compound, symmetry, system, theory, result
SiTeO, #14, -, "ML-r²SCAN+rVV10, quasi-harmonic to first order", mean linear thermal expansion at 300 K by r2SCAN 16.1 10⁻⁶/K
CoGa3Ho2B2O12, #2, absolute temperature 300 K, ML-DFT-r2SCAN, isotopically pure lattice thermal conductivity 6.7 W/(m K)